ML-DFT-r2SCAN gives CsNaSi2O5 in Cm a formation energy of -2.72 eV/atom.